These calculated values have been blurred a little, so none is exact

At the approximate DFT-HSE06 level, the complex formed by substitutional Nb on the Hf site and substitutional Sc on the Hf site in baddeleyite-type HfO₂ shows a binding energy (> 0 is attractive) for (Nb_{Hf}–Sc_{Hf})⁰ from Nb_{Hf}⁺¹ + Sc_{Hf}⁻¹ of 0.25 eV.